{"compound": "Mg5C2Te2", "space_group": "Cmce", "method": "ML-DFT-HSE06", "estimated band gap [eV]": 1.46}
{"compound": "MgTiF5", "space_group": "C2/c", "system": "(010) slab, from the bulk band edges", "method": "ML-DFT-HSE06", "ionization potential [eV]": 7.00}
{"compound": "Pr4Hf6Ni20Bi3P8", "space_group": "I-4m2", "method": "ML-DFT-r2SCAN", "G [GPa]": 66}
{"compound": "TiCr5Ga2", "space_group": "P-4m2", "method": "ML-DFT-HSE06", "estimated band gap [eV]": 0.00}